Estimated by a model fitted to DFT

HfO2 (Pca21), C on Hf's site next to interstitial H; surrogate DFT-HSE06; binding energy (positive if they attract) (between neutral defects) 2.69 eV